Compound & Theory & Remark & eWF [eV] \\
\hline
film of TaY on amorphous HfO$_{2}$ & ML-r²SCAN & a learned potential made the glass; this method failed a lab check & 3.3 \\
film of IrMg on amorphous HfO$_{2}$ & ML-r²SCAN & a learned potential made the glass; this method failed a lab check & 3.5 \\
film of crystalline Ir$_{3}$Sc on amorphous ZrO$_{2}$, with 2 interfacial O atoms per nm² & ML-r²SCAN & a learned potential made the glass; this method failed a lab check & 4.4 \\
film of crystalline MoVN$_{2}$ on amorphous HfO$_{2}$ & ML-r²SCAN & a learned potential made the glass; this method failed a lab check & 4.0 \\
largely disordered AgAu on amorphous HfO2 & ML-r²SCAN & a learned potential made the glass; this method failed a lab check & 4.6 \\
film of NiV on amorphous ZrO$_{2}$ & ML-r²SCAN & a learned potential made the glass; this method failed a lab check & 4.1 \\
film of Zn$_{3}$Sn on amorphous ZrO$_{2}$ & ML-r²SCAN & a learned potential made the glass; this method failed a lab check & 4.0 \\
film of crystalline NbZr on amorphous ZrO$_{2}$ & ML-r²SCAN & a learned potential made the glass; this method failed a lab check & 3.6 \\
film of Ta$_{3}$Ba on amorphous Al$_{2}$O$_{3}$ & ML-r²SCAN & a learned potential made the glass; this method failed a lab check & 3.3 \\
film of NiTl on amorphous SiO$_{2}$ & ML-r²SCAN & a learned potential made the glass; this method failed a lab check & 3.8 \\
film of crystalline Mo$_{3}$TiN$_{4}$ on amorphous HfSiO$_{4}$ & ML-r²SCAN & a learned potential made the glass; this method failed a lab check & 4.1 \\
PtSc on amorphous SiO2 & ML-r²SCAN & a learned potential made the glass; this method failed a lab check & 3.5 \\
film of W$_{3}$Zr on amorphous SiO$_{2}$ & ML-r²SCAN & a learned potential made the glass; this method failed a lab check & 3.9 \\
Os3Re on amorphous Al2O3 & ML-r²SCAN & a learned potential made the glass; this method failed a lab check & 4.5 \\
film of crystalline Ru on amorphous SiO$_{2}$ & ML-r²SCAN & a learned potential made the glass; this method failed a lab check & 4.6 \\
crystalline W3Ta on amorphous ZrO2 with 7 O/nm² between them & ML-r²SCAN & a learned potential made the glass; this method failed a lab check & 4.1 \\
film of W$_{3}$Ca on amorphous HfO$_{2}$ & ML-r²SCAN & a learned potential made the glass; this method failed a lab check & 3.3 \\
film of Al$_{3}$Sr on amorphous Al$_{2}$O$_{3}$ & ML-r²SCAN & a learned potential made the glass; this method failed a lab check & 3.4 \\
film of IrNb on amorphous HfO$_{2}$, with 2 interfacial O atoms per nm² & ML-r²SCAN & a learned potential made the glass; this method failed a lab check & 4.2 \\
film of W$_{3}$Ta on amorphous HfO$_{2}$ & ML-r²SCAN & a learned potential made the glass; this method failed a lab check & 3.8 \\
crystalline RhNb on amorphous SiO2 & ML-r²SCAN & a learned potential made the glass; this method failed a lab check & 4.2 \\
film of Os$_{3}$Ti on amorphous Al$_{2}$O$_{3}$, with 4.5 interfacial O atoms per nm² & ML-r²SCAN & a learned potential made the glass; this method failed a lab check & 4.8 \\
film of crystalline V$_{3}$MoN$_{4}$ on amorphous ZrO$_{2}$, with 7 interfacial O atoms per nm² & ML-r²SCAN & a learned potential made the glass; this method failed a lab check & 5.3 \\
film of AlCo on amorphous SiO$_{2}$ & ML-r²SCAN & a learned potential made the glass; this method failed a lab check & 4.0 \\
film of Hf$_{3}$Be on amorphous HfO$_{2}$, with 2 interfacial O atoms per nm² & ML-r²SCAN & a learned potential made the glass; this method failed a lab check & 3.5 \\
film of Cu on amorphous HfSiO$_{4}$ & ML-r²SCAN & a learned potential made the glass; this method failed a lab check & 4.3 \\
film of Sb$_{3}$Ti on amorphous HfO$_{2}$ & ML-r²SCAN & a learned potential made the glass; this method failed a lab check & 4.3 \\
film of AuSi on amorphous HfO$_{2}$ & ML-r²SCAN & a learned potential made the glass; this method failed a lab check & 4.0 \\
largely disordered PtNb on amorphous Al2O3 & ML-r²SCAN & a learned potential made the glass; this method failed a lab check & 4.4 \\
film of LuTi on amorphous Al$_{2}$O$_{3}$, with 4.5 interfacial O atoms per nm² & ML-r²SCAN & a learned potential made the glass; this method failed a lab check & 3.2 \\
film of largely disordered HfPt on amorphous Al$_{2}$O$_{3}$ & ML-r²SCAN & a learned potential made the glass; this method failed a lab check & 3.8 \\
film of crystalline Zr$_{3}$ScN$_{4}$ on amorphous HfSiO$_{4}$ & ML-r²SCAN & a learned potential made the glass; this method failed a lab check & 3.7 \\